formula, space group, system, functional, remark, result
Pa3Ni3Sb4, I-43d, Sn on Sb's site, ML-r2SCAN with HSE06 band edges, further charges may be stable, transition level ε(−/0) measured from the VBM 0.08 eV
CuScSnS3, Cmcm, "Sn vacancy, in the growth that favours it most", ML-r2SCAN with HSE06 band edges, further charges may be stable, formation energy (EF = Eg/2) -0.17 eV
UAl6Fe15CoMo2, C2/m, -, ML-r2SCAN, -, heat of formation -0.09 eV/atom
CoBiH6F12 (100), P2_1/c, -, ML-r2SCAN+U+rVV10, -, γ_surf 0.25 J/m²
Ca(111)/YPO4(110) interface, -, -, ML-r2SCAN+rVV10, this method failed a lab check, separation work 0.98 J/m²
amorphous As17Te61S22, -, -, ML-r2SCAN, a learned potential made the glass, dielectric constant κ (static) 26.5
ZrNbZnN (01-11), P321, -, ML-r2SCAN, -, workfunction 3.72 eV
GaCl3, P6_3/mmc, -, ML-HSE06, -, predicted band gap 4.21 eV